Machine-learning estimates, not calculations

Crystal; Functional; Remark; Work of separation W_sep [J m⁻²]
Pa-3 PdAs2(100) on Fd-3m ZnGa2O4(100); ML-estimated r2SCAN+rVV10; this method failed a lab check: work of separation; 1.46